These calculated values have been blurred a little, so none is exact

compound  symmetry  case  functional  remark  result
zinc-blende InP  -  Se_P-Sn_In complex  approximate HSE06  -  binding energy for E_F pinned at the valence band's top -0.69 eV
wurtzite AlN  -  one Ti atom in place of a host Al atom and one Be atom in place of a host Al atom side by side  approximate HSE06  -  binding energy (positive if they attract) (between neutral defects) 3.29 eV
corundum (Al2O3)  -  nearest-neighbor pair of interstitial oxygen and an Y_Al substitution  approximate HSE06  -  complex binding energy, Y_Al(+1) + O_i(+1) → Y_Al–O_i(+2) 0.31 eV
wurtzite GaN  -  one S atom in place of a host N atom directly beside one In atom in place of a host Ga atom  approximate HSE06  -  binding energy evaluated at mid-gap -0.39 eV
4H-SiC  -  F_C-V_Si pair  approximate HSE06  v_Si can rearrange into a lower defect  binding energy (positive if they attract) (F_C(+1) + v_Si(-1) → F_C–v_Si(0)) 4.36 eV
β-Si3N4  -  C on N's site next to a vacancy of N  approximate HSE06  -  energy released by the reaction C_N(-1) + v_N(-1) → C_N–v_N(-2) -0.16 eV
monoclinic HfO2  P21/c  Hf vacancy and the O vacancy on neighbouring sites  approximate HSE06  v_Hf(-4) may not be converged  binding energy (positive if they attract) (v_Hf(-4) + v_O(+2) → v_Hf–v_O(-2)) 3.94 eV
beta-Ga2O3  -  Si on Ga's site next to interstitial O  approximate HSE06  -  complex binding energy for total charge +1 0.1 eV
bulk 2H-WS2  -  nearest-neighbour configuration of an empty W lattice site and substitutional Nb on the W site  approximate HSE06  -  reaction energy gain for Nb_W(-1) + v_W(-1) → Nb_W–v_W(-2) -0.34 eV
cubic Sc2O3  Ia-3  Sc vacancy paired with N occupying one O site at nearest-neighbour distance  approximate HSE06  -  fixed-charge binding energy for N_O(+1) + v_Sc(0) → N_O–v_Sc(+1) 5.12 eV
zinc-blende GaP  -  Cd_Ga-Cd_Ga pair  approximate HSE06  -  binding energy (positive if they attract) (Fermi level at mid-gap) -0.42 eV
rock-salt MgO  -  Ga_Mg substitutional defect next to the Al-on-Mg substitution  approximate HSE06  -  complex binding energy for total charge 0 -0.09 eV
monoclinic ZrO2  P21/c  complex of Si on the Zr site and Ti in place of one Zr atom  approximate HSE06  -  charge-conserving binding energy for Si_Zr(0) + Ti_Zr(-1) → Si_Zr–Ti_Zr(-1) 0.42 eV
cubic In2O3  -  Al at an In site paired with Zr in place of one In atom  approximate HSE06  -  association energy for Al_In(0) + Zr_In(+1) → Al_In–Zr_In(+1) 0.11 eV
bixbyite Y2O3  -  N at an O site paired with a missing O atom  approximate HSE06  -  binding energy (positive if they attract) (N_O(-1) + v_O(+1) → N_O–v_O(0)) 0.7 eV
hexagonal La2O3  P-3m1  Ge substituting for La next to an O_i interstitial  approximate HSE06  the host may rearrange around Ge_La–O_i(-3)  binding energy of the pair in charge state -3 0.36 eV
germanium  -  Sb substituting for Ge paired with an extra, interstitial O atom  approximate HSE06  -  pair binding energy for a Fermi level at the valence band's top -0.11 eV
zinc-blende GaAs  F-43m  one Te atom in place of a host As atom as a nearest neighbour of substitutional Si on the Ga site  approximate HSE06  -  binding energy associated with Si_Ga(+1) + Te_As(+1) + 2 e⁻ → Si_Ga–Te_As(0) -0.04 eV
bulk 2H-WSe2  -  O substituting for Se paired with interstitial H  approximate HSE06  -  binding energy in the neutral charge state 0.03 eV
α-quartz SiO2  -  nearest-neighbor pair of Zr at a Si site and Zr substituting for Si  approximate HSE06  -  binding energy in the neutral charge state -0.48 eV
Hf0.5Zr0.5O2 in hafnia's polar orthorhombic form, with Hf and Zr in alternate (001) planes  -  C on O's site next to Y on Hf's site  approximate HSE06  -  neutral binding energy 2.58 eV
silicon  -  first-neighbour pair formed by the O interstitial and Al on the Si sublattice  approximate HSE06  -  neutral complex dissociation energy 0.31 eV
α-quartz GeO2  P3121  1NN complex of an extra H atom between lattice sites with the Y_Ge substitutional defect  approximate HSE06  Y_Ge can rearrange into a lower defect; the host may rearrange around H_i(-1)  equilibrium binding energy at the conduction band's bottom 0.04 eV
zircon (ZrSiO4)  -  F on O's site next to interstitial H  approximate HSE06  -  charge-conserving binding energy for F_O(+1) + H_i(-1) → F_O–H_i(0) 1.5 eV